Surrogate-model predictions for real and hypothetical materials:

(100)-oriented LaMgN3Ti surface (Pnma); ML-r2SCAN meta-GGA; surface energy σ 1.36 J/m2
chromium dinitride (CrN2) (P-6m2), phosphorus on the nitrogen site (P_N); an ML model of the study of a defect (r2SCAN, against HSE06's band edges) (remark: further charges may be stable); defect formation enthalpy at mid-gap EF under the growth conditions most favourable to the defect 3.23 eV
β-(AlxGa1−x)2O3 (x = 0.375)/β-AlInxGa1−xO3 (x = 0.5) heterojunction, strained to β-Al0.75In0.5Ga0.75O3 (010); an ML model of a dielectric-dependent hybrid + spin-orbit coupling (remark: this method failed a lab check); VBO (first layer relative to the second layer) 0.12 eV
melt-quenched amorphous Ga–Si–Se (5 at.% Ga, 20 at.% Si and 75 at.% Se); ML-r2SCAN+D3 (remark: a learned potential made the glass); ΔE_form -0.28 eV/atom